interface between AgMg(110) and CaO(001) (rock salt structure) by ML-r²SCAN+rVV10 (remark: this method failed a lab check) => interfacial cleavage energy 0.71 J/m²
interface between CuPd(110) and NbC(110) (rock salt structure) by ML-r²SCAN+rVV10 (remark: this method failed a lab check) => interfacial cleavage energy 3.75 J/m²
Au(001) on SrHfO3(001) (orthorhombic perovskite structure) by ML-r²SCAN+rVV10 (remark: this method failed a lab check) => interfacial cleavage energy 1.00 J/m²
La(111) on MoB2(10−14) (rhombohedral MoB2 structure) by ML-r²SCAN+rVV10 (remark: this method failed a lab check) => interfacial cleavage energy 3.34 J/m²
interface between Cu(111) and Ti-terminated CaTiO3(010) (orthorhombic perovskite structure) by ML-r²SCAN+rVV10 (remark: this method failed a lab check) => interfacial cleavage energy 1.09 J/m²
interface between Bi(0001) and TaN-terminated Ta2N(11−21) (ε-Fe2N structure) by ML-r²SCAN+rVV10 (remark: this method failed a lab check) => interfacial cleavage energy 1.48 J/m²
interface between Fe(110) and B-terminated HfB2(0001) (aluminium diboride structure) by ML-r²SCAN+rVV10 (remark: this method failed a lab check) => interfacial cleavage energy 5.55 J/m²
Co(0001) on ZrSiO4(101) (zircon structure) by ML-r²SCAN+rVV10 (remark: this method failed a lab check) => interfacial cleavage energy 1.33 J/m²
interface between Ca(111) and RhSi(001) (FeSi structure) by ML-r²SCAN+rVV10 (remark: this method failed a lab check) => interfacial cleavage energy 2.49 J/m²
interface between Cu3Au(111) and NiGe(111) (MnP structure) by ML-r²SCAN+rVV10 (remark: this method failed a lab check) => interfacial cleavage energy 2.51 J/m²
interface between Ga(010) and SnO2-terminated BaSnO3(001) (cubic perovskite structure) by ML-r²SCAN+rVV10 (remark: this method failed a lab check) => interfacial cleavage energy 1.51 J/m²
Na(110) on Li2O(111) (antifluorite structure) by ML-r²SCAN+rVV10 (remark: this method failed a lab check) => interfacial cleavage energy 0.20 J/m²
interface between CuPd(110) and NbSi2(0001) (C40 structure) by ML-r²SCAN+rVV10 (remark: this method failed a lab check) => interfacial cleavage energy 4.02 J/m²
interface between Ba(110) and TiC(001) (rock salt structure) by ML-r²SCAN+rVV10 (remark: this method failed a lab check) => interfacial cleavage energy 1.36 J/m²
interface between Al3Sc(111) and NbN(110) (rock salt structure) by ML-r²SCAN+rVV10 (remark: this method failed a lab check) => interfacial cleavage energy 2.99 J/m²
Na(110) on Sc2Si2O7(111) (thortveitite structure) by ML-r²SCAN+rVV10 (remark: this method failed a lab check) => interfacial cleavage energy 0.59 J/m²
interface between Ti(0001) and KMgF3(110) (cubic perovskite structure) by ML-r²SCAN+rVV10 (remark: this method failed a lab check) => interfacial cleavage energy 1.14 J/m²
interface between Pd(001) and Ti2N(101) (anti-rutile structure) by ML-r²SCAN+rVV10 (remark: this method failed a lab check) => interfacial cleavage energy 4.18 J/m²
CuPd(110) on Li2O(110) (antifluorite structure) by ML-r²SCAN+rVV10 (remark: this method failed a lab check) => interfacial cleavage energy 1.25 J/m²
interface between Ta(110) and RhSi(110) (FeSi structure) by ML-r²SCAN+rVV10 (remark: this method failed a lab check) => interfacial cleavage energy 4.20 J/m²
interface between Pd(001) and N-terminated TaN(11−21) (ε-TaN structure) by ML-r²SCAN+rVV10 (remark: this method failed a lab check) => interfacial cleavage energy 3.25 J/m²
interface between Al(001) and CaTiO3(100) (orthorhombic perovskite structure) by ML-r²SCAN+rVV10 (remark: this method failed a lab check) => interfacial cleavage energy 1.26 J/m²
interface between Bi(0001) and PtSi(111) (MnP structure) by ML-r²SCAN+rVV10 (remark: this method failed a lab check) => interfacial cleavage energy 0.99 J/m²
Ir(111) on SiC(10−10) (4H structure) by ML-r²SCAN+rVV10 (remark: this method failed a lab check) => interfacial cleavage energy 3.65 J/m²